Machine-learning estimates, not calculations

formula & theory & remark & work of separation [J/m²] \\
\hline
PdCoO2(0001) on LaBO3(100) & estimated r2SCAN+rVV10 & this method failed a lab check: work of separation & 1.84 \\
Gd3BiO3(100) on SrSnO3(010) & estimated r2SCAN+rVV10 & - & 2.05 \\
NbTe4(110) on Ru(0001) & estimated r2SCAN+rVV10 & - & 1.96 \\
MnIr(110) on Si(110) & estimated r2SCAN+rVV10 & this method failed a lab check: work of separation & 4 \\